At the ML-PBEsol+U level, Ra3CaRhO6 (R-3c) shows an ionic permittivity of 11.5.